# Approximate values from a learned model for known or invented materials (not first-principles results)

1. W3Nb (Fm-3m, #225), (210) facet: ML-r²SCAN+rVV10 work function 4.26 eV
2. LiFeGeO4 (Imma, #74): ML-r2SCAN mean lattice thermal conductivity with one isotope of each element at 300 K by the Boltzmann equation in r2SCAN 15.2 W/(m K)
3. Sr2InCr3S8 (R-3m): ML-r²SCAN and HSE06 static dielectric constant 11.0
4. rhombohedral LaCuO2(01-12)/cubic In2O3(110): ML-r²SCAN+rVV10 with HSE06 band edges valence offset (film less substrate) 1.32 eV
5. Nb3V2B6 (Cmmm, #65), Nb–V antisite pair, charge: 0: ML-r2SCAN energy to exchange two nearby atoms 0.34 eV
6. interface of LaAlO3 with Na0.5Ag0.5TaO3 (substrate: LaAlO3(001)): an ML model of a dielectric-dependent hybrid with spin–orbit coupling (remark: this method failed a lab check) hole barrier from the first layer into the second -0.81 eV
7. LiGdP2S6 (P-1, #2), (121) facet, from the bulk band edges: ML-HSE06 ionization energy 6.98 eV
8. K2OsO4 (P-62m, #189): ML-r²SCAN and r²SCAN+rVV10 static dielectric constant 8.0
9. trigonal InSiTe3(0001)/cubic CdSe(111)A: ML-r²SCAN+rVV10 with HSE06 band edges valence offset (film less substrate) -0.19 eV
10. Sc6Pt5Al (P2/m), (001) surface: ML-r2SCAN work function 3.70 eV
11. Mg4Lu6O13 (I-43m, #217), hydrogen interstitial defect, Δμ at the growth limit of lowest defect ΔHf: ML-r²SCAN with HSE06 band edges (remark: further charges may be stable) formation energy with Fermi level in mid gap 0.58 eV
12. Mo2Pb3SO9 (Ama2, #40): ML-r²SCAN+rVV10 predicted band gap 1.86 eV
13. BiSbTe (Pm, #6), bismuth vacancy hopping, path: the easiest: ML-r²SCAN+rVV10 on a learned potential's paths migration barrier 1.25 eV
14. amorphous C94N2Si4 at 3.354 g/cm³: ML-r²SCAN+rVV10 (remark: a learned potential made the glass) formation energy 0.57 eV/atom
15. non-crystalline La0.54Si0.28Al0.09Ti0.09O1.69: an ML model of a learned potential density 4.90 g/cm³
16. La3Au4Al2 (P-4, #81): ML-r2SCAN bulk modulus 79 GPa
17. Ca2Zn2Ge (P4/mbm): ML-r2SCAN bulk modulus 49.4 GPa
18. K2NaAg3(CO)6 (P-3): ML-r2SCAN hole mass 1.72 m_e
19. crystalline W3Au/a-HfO2: ML-r2SCAN (remark: a learned potential made the glass; this method failed a lab check) effective work function 4.21 eV
20. Lu2O3 (P-3m1, #164), (10-11) facet, from the bulk band edges: ML-HSE06 ionization energy 6.87 eV
21. PtSnSb2 (P-1, #2), (101) facet: ML-BEEF-vdW, on RPBE's structures adsorption energy of H by BEEF-vdW 0.11 eV
22. LaY2HfZr6O5 (P-4, #81): ML-r2SCAN formation energy -1.99 eV per atom
23. Al2Ti4N3 (P-3m1, #164), (01-12) facet: ML-r2SCAN surface energy 1.47 J/m²
24. NaBaSi (Cmcm): ML-r²SCAN+rVV10 predicted band gap 0.00 eV
25. NaSnB6 (Imma, #74): ML-r2SCAN shear modulus 108 GPa
26. NaLiTi2P3O12 (P1, #1): ML-r²SCAN+U hole mass 20.1 m_e
27. amorphous Si75Sr13Pb12 oxide: ML-r²SCAN+rVV10 (remark: a learned potential made the glass) Young's modulus 56 GPa
28. NaLiGeSb3Te5 (P-1, #2): ML-r²SCAN and r²SCAN+rVV10 static dielectric constant 82
29. CuZn(110) deposited on M′-fergusonite-type YTaO4(010): ML-r²SCAN+rVV10 (remark: this method failed a lab check) work of separation 0.53 J/m²
30. BaAl2Te4 (I4/m, #87), neutral missing tellurium atom, tellurium-rich environment: ML-r²SCAN+rVV10 formation energy 2.88 eV
31. Ba18Lu2Sb6TeO11 (P4/mmm, #123): ML-r2SCAN hole mass 0.42 m_e
32. NiMgRhH6 (P-43m, #215): ML-r2SCAN formation energy -0.18 eV per atom